Machine-learning estimates for known or invented materials (not first-principles results).

an I$\bar{4}$2d CuAlS$_{2}$ (110)/Fm$\bar{3}$m Cs$_{2}$PbCl$_{6}$ (100) stack was studied in ML-r2SCAN+rVV10 with HSE06 band edges, where its valence band step from Cs$_{2}$PbCl$_{6}$ to CuAlS$_{2}$ equals 1.34 eV.